Estimates for ideal, clean interfaces

With ML-predicted r²SCAN+rVV10, we obtain for cubic PdAs2 (100) on cubic Pt (100) a work per unit area to separate the interface into two free surfaces of 3.2 J/m2.